A fitted model's guesses for known or invented materials:

## Ga₈GeTe₄As₈(11-1) in #15
ML-DFT (r2SCAN) results
E_surf: 0.48 J/m^2

## RbLiZnH₄ in #63
ML-hybrid DFT (HSE06) results
predicted bandgap energy: 4.77 eV

## InP/Zn₀.₀₆₂₅Mg₀.₉₃₇₅Se heterojunction (substrate: InP(110))
ML-HSE06+SOC results
remark: this method failed a lab check
conduction band discontinuity ΔEc (positive if higher in Zn₀.₀₆₂₅Mg₀.₉₃₇₅Se): 0.72 eV

## WSSe monolayer (S side down)/Rh(111)
ML-r2SCAN+rVV10 with HSE06 band edges results
remark: this method failed a lab check
Ec − EF at the interface: 0.80 eV

## Co₅O₈ in #5
ML-HSE06, on the structure from r2SCAN+U results
high-frequency relative permittivity: 7.19

## a-Te₀.₅₆As₀.₃₈Se₀.₀₆
ML-hybrid DFT (HSE06) results
remark: a learned potential made the glass
predicted band gap excluding tail states: 1.36 eV

## Y₂Ru₅GeSi₂ in #127
ML-DFT (r2SCAN) results
predicted bandgap energy: 0.00 eV

## FeGaO3 in Pna21
ML-r2SCAN+U and HSE06 results
total (electronic + ionic) dielectric constant: 16.8